ML-r2SCAN+rVV10 with HSE06 band edges gives 1L-HfSe<sub>2</sub>/PtTe<sub>2</sub> (remark: this method failed a lab check) a φ<sub>Bn</sub> of 0.22 eV.
ML-r2SCAN+rVV10 with HSE06 band edges predicts that 1L-α-In<sub>2</sub>Se<sub>3</sub> (octahedral In down)/Al (100) (remark: this method failed a lab check) has a φ<sub>Bn</sub> of -0.01 eV.
ML-r2SCAN+rVV10 with HSE06 band edges predicts that 1L-MoSi<sub>2</sub>N<sub>4</sub>/Al (110) (remark: this method failed a lab check) has a φ<sub>Bn</sub> of 0.23 eV.
ML-r2SCAN+rVV10 with HSE06 band edges gives 1L-BiOBr/Al (111) (remark: this method failed a lab check) a φ<sub>Bn</sub> of -0.36 eV.
ML-r2SCAN+rVV10 with HSE06 band edges predicts that 1L-arsenene/Mo (110) (remark: this method failed a lab check) has a φ<sub>Bn</sub> of 0.83 eV.
ML-r2SCAN+rVV10 with HSE06 band edges gives 1L-PbI<sub>2</sub>/TiS<sub>2</sub> (remark: this method failed a lab check) a φ<sub>Bn</sub> of 1.69 eV.
ML-r2SCAN+rVV10 with HSE06 band edges predicts that 1L-GaS/As (0001) (remark: this method failed a lab check) has a φ<sub>Bn</sub> of 0.76 eV.
ML-r2SCAN+rVV10 with HSE06 band edges gives 1L-SnS/TiN (100) (remark: this method failed a lab check) a φ<sub>Bn</sub> of 0.27 eV.
ML-r2SCAN+rVV10 with HSE06 band edges predicts that 1L-MoSSe (S side down)/CoSi<sub>2</sub> (111) (remark: this method failed a lab check) has a φ<sub>Bn</sub> of 0.77 eV.
ML-r2SCAN+rVV10 with HSE06 band edges predicts that 1L-GeSe/Ni (111) (remark: this method failed a lab check) has a φ<sub>Bn</sub> of 0.88 eV.
ML-r2SCAN+rVV10 with HSE06 band edges predicts that 1L-HfSe<sub>2</sub>/Hf (0001) (remark: this method failed a lab check) has a φ<sub>Bn</sub> of 0.22 eV.
ML-r2SCAN+rVV10 with HSE06 band edges predicts that 1L-InSe/Re (10-10) (remark: this method failed a lab check) has a φ<sub>Bn</sub> of 1.05 eV.
ML-r2SCAN+rVV10 with HSE06 band edges gives 1L-Bi<sub>2</sub>Se<sub>3</sub>/Cu (111) (remark: this method failed a lab check) a φ<sub>Bn</sub> of -0.88 eV.
ML-r2SCAN+rVV10 with HSE06 band edges predicts that 1L-PbI<sub>2</sub>/TaC (100) (remark: this method failed a lab check) has a φ<sub>Bn</sub> of -0.49 eV.
ML-r2SCAN+rVV10 with HSE06 band edges predicts that 1L-Bi<sub>2</sub>Se<sub>3</sub>/W (110) (remark: this method failed a lab check) has a φ<sub>Bn</sub> of -0.43 eV.
ML-r2SCAN+rVV10 with HSE06 band edges gives monolayer PbI2 on RhTe2 (remark: this method failed a lab check) a φ<sub>Bn</sub> of 0.78 eV.
ML-r2SCAN+rVV10 with HSE06 band edges gives 1L-PtTe<sub>2</sub>/Nb (110) (remark: this method failed a lab check) a φ<sub>Bn</sub> of 1.03 eV.
ML-r2SCAN+rVV10 with HSE06 band edges predicts that 1L-Bi<sub>2</sub>Te<sub>3</sub>/Fe (110) (remark: this method failed a lab check) has a φ<sub>Bn</sub> of -0.71 eV.
ML-r2SCAN+rVV10 with HSE06 band edges gives 1L-MoSe<sub>2</sub>/RhTe<sub>2</sub> (remark: this method failed a lab check) a φ<sub>Bn</sub> of 0.99 eV.
ML-r2SCAN+rVV10 with HSE06 band edges predicts that 1L-BiOI/Ga (010) (remark: this method failed a lab check) has a φ<sub>Bn</sub> of -0.36 eV.
ML-r2SCAN+rVV10 with HSE06 band edges gives monolayer WSe2 on TiN(100) (remark: this method failed a lab check) a φ<sub>Bn</sub> of 0.20 eV.
ML-r2SCAN+rVV10 with HSE06 band edges gives 1L-GaSe/TiS<sub>2</sub> (remark: this method failed a lab check) a φ<sub>Bn</sub> of 2.39 eV.
ML-r2SCAN+rVV10 with HSE06 band edges predicts that 1L-WSSe (Se side down)/Sn (101) (remark: this method failed a lab check) has a φ<sub>Bn</sub> of 1.10 eV.
ML-r2SCAN+rVV10 with HSE06 band edges gives monolayer α-In2Se3 (octahedral In down) on NbC(100) (remark: this method failed a lab check) a φ<sub>Bn</sub> of -0.53 eV.
ML-r2SCAN+rVV10 with HSE06 band edges gives 1L-PtTe<sub>2</sub>/TiS<sub>2</sub> (remark: this method failed a lab check) a φ<sub>Bn</sub> of 1.03 eV.
ML-r2SCAN+rVV10 with HSE06 band edges gives 1L-ZrNCl/Cd (10-10) (remark: this method failed a lab check) a φ<sub>Bn</sub> of 0.16 eV.
ML-r2SCAN+rVV10 with HSE06 band edges gives monolayer GaTe on Cd(10-10) (remark: this method failed a lab check) a φ<sub>Bn</sub> of 0.53 eV.
ML-r2SCAN+rVV10 with HSE06 band edges predicts that 1L-MoTe<sub>2</sub>/NbS<sub>2</sub> (remark: this method failed a lab check) has a φ<sub>Bn</sub> of 1.41 eV.
ML-r2SCAN+rVV10 with HSE06 band edges gives 1L-MoSSe (S side down)/Ir (111) (remark: this method failed a lab check) a φ<sub>Bn</sub> of 0.71 eV.
ML-r2SCAN+rVV10 with HSE06 band edges gives monolayer Bi2Te3 on TaS2 (remark: this method failed a lab check) a φ<sub>Bn</sub> of 0.51 eV.
ML-r2SCAN+rVV10 with HSE06 band edges gives 1L-GaTe/ZrC (100) (remark: this method failed a lab check) a φ<sub>Bn</sub> of 0.49 eV.
ML-r2SCAN+rVV10 with HSE06 band edges predicts that 1L-MoSSe (Se side down)/Rh (100) (remark: this method failed a lab check) has a φ<sub>Bn</sub> of 1.04 eV.